# Values estimated by a neural network for possibly hypothetical materials

orthorhombic Gd1 Lu1 O3 (100) surface [Pnma], from the bulk band edges
functional: ML-r²SCAN
ionization energy: 5.8 eV

monoclinic Cd1 Mg2 S3 (010) surface [Cc], from the bulk band edges
functional: ML-r2SCAN+rVV10
ionization energy: 6.7 eV

triclinic Cl8 O3 S2 Sn1 (211) surface [P-1], from the bulk band edges
functional: ML-HSE06
ionization energy: 8.0 eV

tetragonal Mg3 Rb2 Te4 (001) surface [I4_1/amd], from the bulk band edges
functional: ML-r2SCAN+rVV10
ionization energy: 3.7 eV